Estimates, from a fitted model

# ML-estimated bulk modulus [GPa]; ML-estimated formation enthalpy [eV/at.]; ML-estimated characteristic Debye temperature [K]
Y3Ge5 = 81, -0.77, 340
Zn7Al2Ba5 = 33.2, -0.25, 200
Ga9Fe2Ba = 73, -0.28, 300
Ir6Bi2Ag9Na3O21 = 112, -0.82, 250
CuSi12 = 92, 0.01, 560
Ti3Si0.17Ge0.83C2 = 183, -0.91, 730
Ni0.8Au0.2 = 181, 0.00, 340
Fe4H4INO6 (#191) = 54, -1.12, 320
Zn4Te6H2Se2O23 = 45.3, -1.24, 270
Fe3P0.51S0.49 (#82) = 153, -0.28, 380
B2Mo0.7W0.3 = 303, -0.37, 670
Ba2O = 15.9, -1.90, 120
PtBiAg = 116, -0.13, 170
CaHF = 62, -2.46, 520
P4/nmm TbAg2Al2 = 89, -0.38, 290
AlGdNi4 = 139, -0.50, 360
SrPt4Cd3O12 = 188, -1.18, 340
MnS4 = 37.3, -0.46, 300
I4/mmm SmIn2Ni2 = 86, -0.44, 240
Ca3Pd = 30.0, -0.43, 220
Ti4YbSrN7 = 183, -1.65, 580
PdMnP = 113, -0.55, 270
Sr0.94Zr0.06CO3 = 59, -2.57, 410
TbB10.8C1.2 = 196, -0.30, 880
Zn2B2O5 = 108, -2.33, 490
Na2Co2CCl2O5 = 41.3, -1.56, 320
WNi34Nb12 = 215, -0.30, 410
AgF2Rb (#15) = 37.4, -1.97, 190
Fe0.69Ir0.31Si2 = 184, -0.38, 570
Ir0.5695Al0.1005S2 = 83, -0.48, 320
Ba0.96Fe0.04O = 75, -2.80, 270
CoFe2MnO6 = 185, -1.69, 530